A fitted model's guesses for known or invented materials

When triclinic K3Rb3Pa2Sn4Te12 in P-1, triclinic is calculated with ML-r2SCAN+rVV10, the E_form is -0.91 eV/atom.
When a-Al0.4Si0.28Sr0.26Ti0.06O0.869N0.448 is calculated with an ML model of a learned potential, the mass density (ρ) is 3.39 g/cc.
We ran ML-r2SCAN on a-Ga22Sr15Se63 (at.%) (remark: a learned potential made the glass) and found that its static dielectric constant ε0 is 12.7.
We ran ML-r2SCAN on trigonal CrGa2Au6 in P-3m1, trigonal and found that its modulus of rigidity (G) is 18.9 GPa.